Surrogate-model predictions

Q: What does ML-predicted r2SCAN+rVV10 give for Pt$_{3}$Sn (111) bonded to hafnium germanate (112) (remark: this method failed a lab check: a work of adhesion's change between two substrates)?
A: The work of separation W$_{sep}$ is 1.31 J/m^2.

Q: What does ML-predicted r2SCAN+rVV10 give for bismuth triiodide (01$\bar{1}$2) (R$\bar{3}$) deposited on GST (0001) (P$\bar{3}$m1)?
A: The work of separation W$_{sep}$ is 0.21 J/m^2.

Task: estimate the ML-predicted r2SCAN+rVV10 result for Nb$_{2}$Se (100) (C2/m) deposited on calcium fluoride (111) (Fm$\bar{3}$m) (remark: this method failed a lab check: work of separation).
Answer: work of separation W$_{sep}$ 0.56 J/m^2

Q: What does ML-predicted r2SCAN+rVV10 give for Nb$_{3}$B$_{4}$ (101) (Immm) deposited on zirconia (101) (P4$_{2}$/nmc) (remark: this method failed a lab check: work of separation)?
A: The work of separation W$_{sep}$ is 2.55 J/m^2.

Task: estimate the ML-predicted r2SCAN+rVV10 result for titanium nickel tin (110) (F$\bar{4}$3m) deposited on Sc$_{4}$C$_{3}$ (110) (I$\bar{4}$3d).
Answer: work of separation W$_{sep}$ 2.7 J/m^2

Task: estimate the ML-predicted r2SCAN+rVV10 result for magnesium iodide (01$\bar{1}$1) (P$\bar{3}$m1) deposited on selenium dioxide (100) (P4$_{2}$/mbc).
Answer: work of separation W$_{sep}$ 0.3 J/m^2

Task: estimate the ML-predicted r2SCAN+rVV10 result for TaIr$_{3}$ (110) (Pm$\bar{3}$m) deposited on Mn$_{2}$Au (001) (I4/mmm).
Answer: work of separation W$_{sep}$ 4.82 J/m^2

Q: What does ML-predicted r2SCAN+rVV10 give for potassium (110) bonded to hafnium monosilicide (111) (remark: this method has passed no lab check, and failed one on pairs that react)?
A: The work of separation W$_{sep}$ is 0.89 J/m^2.

Q: What does ML-predicted r2SCAN+rVV10 give for Nb$_{3}$Au (110) (Pm$\bar{3}$n) deposited on YCu$_{5}$ (10$\bar{1}$0) (P6/mmm)?
A: The work of separation W$_{sep}$ is 3.5 J/m^2.

Q: What does ML-predicted r2SCAN+rVV10 give for yttrium (0001) bonded to W-terminated tungsten carbide (0001) (remark: this method has passed no lab check, and failed one on pairs that react)?
A: The work of separation W$_{sep}$ is 3.22 J/m^2.

Task: estimate the ML-predicted r2SCAN+rVV10 result for zirconium dihydride (101) (I4/mmm) deposited on gold (110) (Fm$\bar{3}$m).
Answer: work of separation W$_{sep}$ 2.54 J/m^2

Q: What does ML-predicted r2SCAN+rVV10 give for zinc tin phosphide (110) (I$\bar{4}$2d) deposited on indium monoselenide (0001) (P6$_{3}$/mmc)?
A: The work of separation W$_{sep}$ is 0.2 J/m^2.

Task: estimate the ML-predicted r2SCAN+rVV10 result for platinum digermanide (110) (Pnnm) deposited on YAg (110) (Pm$\bar{3}$m).
Answer: work of separation W$_{sep}$ 2.25 J/m^2

Task: estimate the ML-predicted r2SCAN+rVV10 result for silver iodide (110) (F$\bar{4}$3m) deposited on indium monosulfide (100) (Pnnm).
Answer: work of separation W$_{sep}$ 0.15 J/m^2

Task: estimate the ML-predicted r2SCAN+rVV10 result for tantalum disilicide (0001) (P6$_{4}$22) deposited on NdHg (111) (Pm$\bar{3}$m).
Answer: work of separation W$_{sep}$ 2.51 J/m^2

Task: estimate the ML-predicted r2SCAN+rVV10 result for dihafnium sulfide (0001) (P6$_{3}$/mmc) deposited on Ba$_{2}$Nb$_{5}$O$_{9}$ (001) (P4/mmm).
Answer: work of separation W$_{sep}$ 2.83 J/m^2

Q: What does ML-predicted r2SCAN+rVV10 give for thorium dioxide (111) (Fm$\bar{3}$m) deposited on thallium bismuth sulfide (0001) (R$\bar{3}$m)?
A: The work of separation W$_{sep}$ is 0.33 J/m^2.

Q: What does ML-predicted r2SCAN+rVV10 give for BaCu$_{2}$O$_{2}$ (001) (I4$_{1}$/amd) deposited on tungsten diselenide (0001) (P6$_{3}$/mmc)?
A: The work of separation W$_{sep}$ is 0.57 J/m^2.

Q: What does ML-predicted r2SCAN+rVV10 give for Be(0001) on Li3PO4(010) (lithiophosphate structure) (remark: this method failed a lab check: a work of adhesion's change between two substrates)?
A: The work of separation W$_{sep}$ is 0.66 J/m^2.

Task: estimate the ML-predicted r2SCAN+rVV10 result for titanium monoxide (20$\bar{1}$) (C2/m) deposited on AuSn$_{4}$ (010) (Ccce).
Answer: work of separation W$_{sep}$ 1.61 J/m^2

Q: What does ML-predicted r2SCAN+rVV10 give for Fm-3m LaTe(100) on I4/mcm Mo2B(101)?
A: The work of separation W$_{sep}$ is 2.34 J/m^2.

Q: What does ML-predicted r2SCAN+rVV10 give for thallium bismuth telluride (01$\bar{1}$2) (R$\bar{3}$m) deposited on magnesium molybdate (110) (C2/m)?
A: The work of separation W$_{sep}$ is 0.22 J/m^2.

Q: What does ML-predicted r2SCAN+rVV10 give for zirconium (0001) bonded to molybdenum monocarbide (10$\bar{1}$1) (remark: this method has passed no lab check, and failed one on pairs that react)?
A: The work of separation W$_{sep}$ is 4.37 J/m^2.

Q: What does ML-predicted r2SCAN+rVV10 give for molybdenum dioxide (101) (P4$_{2}$/mnm) deposited on La$_{4}$Ti$_{3}$O$_{12}$ (0001) (R$\bar{3}$) (remark: this method failed a lab check: work of separation)?
A: The work of separation W$_{sep}$ is 1.3 J/m^2.

Q: What does ML-predicted r2SCAN+rVV10 give for P21212 Pd7Se4(100) on Fm-3m SrO(100) (remark: this method failed a lab check: work of separation)?
A: The work of separation W$_{sep}$ is 1.1 J/m^2.

Q: What does ML-predicted r2SCAN+rVV10 give for palladium monosilicide (111) (Pnma) deposited on HfRu (110) (Pm$\bar{3}$m)?
A: The work of separation W$_{sep}$ is 3.9 J/m^2.

Task: estimate the ML-predicted r2SCAN+rVV10 result for CuAu(101) on MgTiO3(0001) (ilmenite structure) (remark: this method failed a lab check: a work of adhesion's change between two substrates).
Answer: work of separation W$_{sep}$ 0.81 J/m^2

Q: What does ML-predicted r2SCAN+rVV10 give for niobium-germanium (110) (Pm$\bar{3}$n) deposited on Cu$_{3}$Al (100) (Pmmn)?
A: The work of separation W$_{sep}$ is 3.54 J/m^2.

Q: What does ML-predicted r2SCAN+rVV10 give for trititanium aluminide (0001) (P6$_{3}$/mmc) deposited on MgPd (111) (Pm$\bar{3}$m)?
A: The work of separation W$_{sep}$ is 3.38 J/m^2.

Q: What does ML-predicted r2SCAN+rVV10 give for osmium (0001) bonded to gallium nitride (11$\bar{2}$0) (remark: this method failed its lab check)?
A: The work of separation W$_{sep}$ is 2.56 J/m^2.

Q: What does ML-predicted r2SCAN+rVV10 give for nickel monoaluminide (110) bonded to lithium carbonate (001) (remark: this method failed a lab check: a work of adhesion's change between two substrates)?
A: The work of separation W$_{sep}$ is 0.39 J/m^2.

Q: What does ML-predicted r2SCAN+rVV10 give for P63/mmc Ti3AlC2(0001) on P212121 ZnO2H2(001) (remark: this method failed a lab check: work of separation)?
A: The work of separation W$_{sep}$ is 2.97 J/m^2.